Machine-learning estimates, not calculations

Within estimated HSE06, substitutional Al on the Si sublattice paired with a Cr_C substitution in 3C-SiC is found to have a neutral complex dissociation energy of 2.18 eV.
Interstitial Fe paired with H at an interstitial site at nearest-neighbour distance in baddeleyite-type HfO2 was studied in ML-HSE06, where its binding energy (positive if they attract) (Fe_i(+1) + H_i(-1) → Fe_i–H_i(0)) equals 0.89 eV.
A nearest-neighbor pair of C replacing an O atom and a Br atom occupying an O site in β-Ga2O3 was studied in estimated HSE06, where its complex binding energy, Br_O(+1) + C_O(0) → Br_O–C_O(+1) equals 0.28 eV.
Ge replacing a Ga atom next to Mn in place of one Ga atom in wurtzite GaN was studied in surrogate HSE06, where its energy gain upon Ge_Ga(+1) + Mn_Ga(0) → Ge_Ga–Mn_Ga(+1) equals 0.09 eV.